Machine-learning estimates, not calculations

α-aluminum(III) oxide, (Al_i + Fe_Al) complex / ML-estimated HSE06 hybrid DFT / binding energy (Fe_Al²⁻ + Al_i⁺ -> (Fe_Al–Al_i)⁻, energy released on pairing) 2.87 eV